Surrogate-model predictions for known or invented materials (not calculations).

HfTh₂Mg₄Ta₅N₁₂ (Fmm2) by ML-r2SCAN → ε_2^inter(2 eV) 9.4
GeAu₄In₅ (C2/m) by ML-r2SCAN → R at λ = 650 nm 77.0 %
TaGaAl₂ (Cmcm) by ML-r2SCAN → estimated band gap including spin-orbit coupling 0.00 eV
Si₁₁H₁₂N₄O₈Zn₂ (P1̄) by ML-r2SCAN+rVV10 shifted to the HSE06 gap → lowest photon energy with direct absorption coefficient α_dir ≥ 10 μm⁻¹ 5.41 eV
BaCr₂GeC₂ (P2₁/m) by ML-r2SCAN → theoretical density 5.68 g/cc
In₁₅B₅N₈ (P6̄2m) by ML-r2SCAN → magnetization M 0.000 Bohr magnetons per atom
ordered Sc₂In₀.₅Al₀.₅ (P6̄m2) by ML-r2SCAN → real part of the dielectric constant at a wavelength of 633 nm -1.7
Na₉Li₃InNb₃O₁₆ (R3m), neutral missing O atom (V(O)) by ML-r2SCAN → net magnetic moment of the vacancy supercell relative to the pristine supercell -0.053 μ_B
Ti₂Zn₃ (P4/m) by ML-r2SCAN → c_v at 298 K 0.402 J/(g K)
CaRhMg₂ (Cmcm), neutral missing Rh atom (V(Rh)), Rh-rich by ML-r2SCAN → change in total magnetic moment -0.01 μ_B
scheelite-type terbium chromate(V) by ML-r2SCAN+U and HSE06 → optical polarizability 9.4 Å³ per formula unit
Ga₇O₁₀ (R32) by ML-r2SCAN → hydrostatic charge coefficient d_h (absolute value) 0.08 pC/N
BaCa₂O₃ (P6₃/mmc) by ML-HSE06 → estimated band gap including spin-orbit coupling 3.98 eV
La₃YZn₂₄Ag₂₄ (P6₃/mmc) by ML-r2SCAN → Poisson's coefficient ν 0.346
Al₂Zn₃GeO₇ (Cmc2₁) by ML-r2SCAN+U and HSE06 → integrated intensity of the strongest infrared absorption band 1051 km/mol
Rb₄SiPbSe₇O₆ (P1̄) by ML-r2SCAN → magnetization M 0.000 Bohr magnetons per atom